formula & symmetry & case & method & remark & result \\
\hline
C6H7AuN4 & P-1 & H-on-N antisite (H_N) & ML-r2SCAN with HSE06 band edges & further charges may be stable & (+1/0) donor level above the valence band 0.65 eV \\
MgCu & P21/m & (011) surface & ML-r2SCAN & - & γ$_{surf}$ 1.08 J/m² \\
BaZrO3 & Pmc21 & As on Zr's site & an ML model of the study of a defect (r2SCAN, against HSE06's band edges) & further charges may be stable & defect formation energy at mid-gap under the most favorable growth conditions 0.86 eV \\
Y5GeS4 & I4/m & - & ML-r2SCAN & - & Drude plasma frequency calculated with r2SCAN 4.92 eV \\
amorphous Al41As11Se36Te12 & - & - & ML-r2SCAN+rVV10 & a learned potential made the glass & Young's modulus E 41.0 GPa \\
non-crystalline 60La$_{2}$O$_{3}$·33.3SiO$_{2}$·6.7Y$_{2}$O$_{3}$ & - & - & ML-r2SCAN & a learned potential made the glass & formation energy -3.47 eV/atom \\
Ag$_{2}$Al$_{2}$TeS$_{3}$ & C2 & - & ML-r2SCAN & - & bulk modulus 61 GPa \\
CaTiMnFeO$_{6}$ & Pc & 300 K & ML-r2SCAN+U & - & isotopically pure lattice thermal conductivity 4.5 W/m-K \\
LaCu$_{2}$ on top of 4H-SiC(0001) & - & - & ML-r2SCAN & - & energy per unit interface area 1.25 J/m² \\
USn$_{3}$ & P6$_{3}$/mmc & Sn–U antisite pair, charge: 0 & ML-r2SCAN & - & antisite pair formation energy (nearby sites) 2.09 eV \\
film of Pd(111) on Si$_{3}$N$_{4}$(0001) (β-silicon nitride structure) & - & - & ML-r2SCAN+rVV10 with HSE06 band edges & - & Schottky barrier to the conduction band 4.22 eV \\
CrB on ZnO(000-1) & - & - & ML-r2SCAN with HSE06 band edges & this method failed a lab check & Schottky barrier to the conduction band -0.30 eV \\